The numbers that follow are not calculations or measurements: all are machine-learned estimates of what the specified method would give. Some random noise has been added.

ML-estimated r2SCAN+rVV10 predicts the relaxed separation energy per unit area for the Mo(110)/Co2Si-type Ni2Si(100) boundary decorated with Zr at a coverage of 2/3 ML (remark: this method has passed no lab check, and failed one on pairs that react) to be about 4.5 J/m².
Estimated work of separation (relaxed separated slabs minus the joined interface, per unit area, with the impurity on its preferred side) for the In(101)/TaN(110) (rock salt structure) interface after the addition of 6.4 atoms of B per square nanometre (remark: this method has passed no lab check, and failed one on pairs that react) (ML-estimated r2SCAN+rVV10): 1.67 J/m².
In ML-estimated r2SCAN, the work of separation (relaxed separated slabs minus the joined interface, per unit area, with the impurity on its preferred side) associated with the Hf(0001)/baddeleyite-type HfO2(111) stack with O at an areal density of 6.8 nm^-2 between the layers (remark: not checked against measurements) is about 1.3 J/m².
For the film-substrate work of separation (including relaxation, with the impurity remaining on the surface where it is more stable) for Ti(0001) bonded to rutile-type ZnF2(100) with C at 11.0 atoms per nm² in between (remark: this method has passed no lab check, and failed one on pairs that react), the ML-estimated r2SCAN+rVV10 value is 2.0 J/m2.
The ML-estimated r2SCAN value of the relaxed work of separation (cost per unit area of detaching the film, with the impurity on the more favourable face) for the interface between Cd(0001) and HfO2(110) (polar orthorhombic hafnia structure) containing 5.5e14 atoms/cm² of C (remark: not checked against measurements) is 0.71 J/m².
Within ML-estimated r2SCAN, the work of separation (relaxed, with the impurity staying on whichever surface gives the lower energy) for an overlayer of Sn(100) on Ga2O3(100) (β-gallia structure) with S at a dose of 1.2e15 cm^-2 at the buried interface (remark: not checked against measurements) comes to 0.0 J/m2.
In this work, the relaxed work of separation for an overlayer of CuZn(110) on Zr-ended 211 MAX-type Zr2SnC(0001) with H impurities at 1.2e15 cm⁻² at the buried interface (remark: not checked against measurements) at the ML-estimated r2SCAN level is about 1.1 J/m2.
For the CuPd(110)/IrO2(100) (rutile structure) boundary decorated with C impurities at 7.1e14 cm⁻² (remark: not checked against measurements), the work of separation (relaxed, with the impurity staying on whichever surface gives the lower energy) at the ML-estimated r2SCAN level of theory is 1.3 J/m².
